LuNbO4 (Pnna), (100) surface, from the bulk band edges
functional: ML-DFT-HSE06
ionization potential: 8.15 eV

BaSrMgSb2(110) surface (Cmc21), from the bulk band edges
functional: ML-DFT-HSE06
ionization potential: 3.37 eV

Ba4PdO6(11-20) surface (R-3c), from the bulk band edges
functional: ML-DFT-HSE06
ionization potential: 3.92 eV

silver yttrium molybdate(110) surface (C2/m), from the bulk band edges
functional: ML-DFT-r2SCAN
ionization potential: 7.03 eV

Ra2InSbO6(110) surface (Fm-3m), from the bulk band edges
functional: ML-DFT-HSE06
ionization potential: 7.29 eV

Zn2Si2As3P(101) surface (Pbam), from the bulk band edges
functional: ML-DFT-r2SCAN
ionization potential: 4.90 eV

C2H8N10(011) surface (P21/c), from the bulk band edges
functional: ML-DFT-r2SCAN
ionization potential: 6.52 eV

C15H10O6Zn(150) surface (I-4), from the bulk band edges
functional: ML-r2SCAN+U
ionization potential: 6.57 eV

Ba5SiO4Cl6(001) surface (C2/c), from the bulk band edges
functional: ML-DFT-HSE06
ionization potential: 6.18 eV

GeO2 (C2/m), (131) surface, from the bulk band edges
functional: ML-DFT-r2SCAN
ionization potential: 8.59 eV

Na2PdBr6(311) surface (Fm-3m), from the bulk band edges
functional: ML-r2SCAN+rVV10
ionization potential: 6.90 eV

AgZnInSe3(010) surface (Cm), from the bulk band edges
functional: ML-DFT-HSE06
ionization potential: 5.71 eV